Surrogate-model predictions for known or invented materials (not simulated directly)

## tetragonal potassium aluminum gallium selenide KAlGa4Se8 (space group P-42m, tetragonal), (001) face, from the bulk band edges
ML-HSE06 results
IP: 3.90 eV

## Ga(010)/LaScO3(010) interface
ML-r2SCAN+rVV10 with HSE06 band edges results
Schottky barrier Φ_n: 2.60 eV

## amorphous Si83Ca15In2 oxide
ML-r2SCAN+rVV10 results
remark: a learned potential made the glass
mass density (ρ): 2.46 g/cc

## triclinic C1 Cs2 N8 Re1 Ta1 W1 (space group P-1, triclinic)
ML-HSE06 results
high-frequency dielectric constant: 4.49

## rhombohedral La3 Mn5 O17 P1 Rh1 Sr1 (space group R3, rhombohedral), at 300 kelvin
ML-r2SCAN+U results
lattice contribution to thermal conductivity in the isotopically pure limit: 1.82 W/mK

## triclinic yttrium molybdenum oxide YMoO4 (space group P-1, triclinic)
ML-HSE06, on the structure from r2SCAN+rVV10 results
optical dielectric constant ε_∞ calculated with HSE06: 4.79

## triclinic S1 Se2 Zr7 (space group P-1, triclinic)
ML-r2SCAN+rVV10 results
shear modulus: 54 GPa

## Rb4Mg4Tl4Se3S9 (space group C2), temperature: 300
ML-r2SCAN+rVV10 results
Tr(κ_L)/3 of the isotopically pure material at room temperature (BTE, r2SCAN functional): 0.44 W/mK